Estimated by a model fitted to DFT

Task: estimate the ML-HSE06 result for C at an interstitial site and Mo on the Hf sublattice on neighbouring sites in monoclinic HfO2.
Answer: binding energy with pair and constituents neutral 1.09 eV

Q: What does ML-estimated HSE06 give for substitutional Cd on the Si sublattice diffusing with a Si vacancy carrying total charge +1 in SiC (space group P63mc) (4H)?
A: The rate-limiting migration barrier is 4.71 eV.